Surrogate-model predictions

CdTe, lanthanum hopping between interstitial positions, q=+3 by ML-estimated r2SCAN -> migration barrier 1.12 eV
monoclinic ZrO2 (space group P21/c), C on O's site next to In on Zr's site by surrogate HSE06 (remark: shallow levels aren't counted) -> (+/0) CTL above the VBM 3.21 eV
HfSiO4 (space group I41/amd), Ti migration by the interstitial mechanism, zircon-type, charge +1 by ML-r2SCAN -> migration barrier 0.55 eV
cubic Sc2O3 (space group Ia-3), oxygen-site nitrogen adjacent to scandium-site titanium (N(O)–Ti(Sc)) by ML-predicted HSE06 -> Eb for neutral defects (isolated defects minus complex) 2.67 eV
alpha-Al2O3, aluminum-site beryllium adjacent to aluminum-site tin (Be(Al)–Sn(Al)) by ML-estimated HSE06 -> Eb for Be(Al)^0 + Sn(Al)^+ ⇌ (Be(Al)-Sn(Al))^+ (isolated defects minus complex) 0.29 eV
3C-SiC, V(Si)-mediated Ni(Si) diffusion, q=-2 by ML-estimated r2SCAN -> migration barrier 3.84 eV
GaN, nitrogen self-interstitial adjacent to a nickel interstitial (N(i)–Ni(i)) by ML-HSE06 (remark: shallow levels aren't counted) -> (+/0) CTL above the VBM 1.94 eV
Si2N2O (space group Cmc21), Sn on Si's site next to a vacancy of Si by ML-HSE06 -> Eb for EF at midgap (isolated defects minus complex) 1.02 eV
GaAs, carbon interstitial adjacent to a cobalt interstitial (C(i)–Co(i)) by ML-predicted HSE06 -> Eb for C(i)^- + Co(i)^+ ⇌ (C(i)-Co(i))^0 (isolated defects minus complex) 0.93 eV
rutile SnO2, tellurium hopping between interstitial positions, q=+6 by ML-estimated r2SCAN -> migration barrier 1.85 eV
quartz (SiO2) (space group P3221), beryllium interstitial adjacent to a lithium interstitial (Be(i)–Li(i)) by surrogate HSE06 (remark: shallow levels aren't counted) -> (3+/+) CTL above the VBM 3.76 eV
ZnSe, zinc-site tin adjacent to a zinc monovacancy (Sn(Zn)–V(Zn)) by estimated HSE06 -> Eb for Sn(Zn)^2+ + V(Zn)^0 ⇌ (Sn(Zn)-V(Zn))^2+ (isolated defects minus complex) 0.54 eV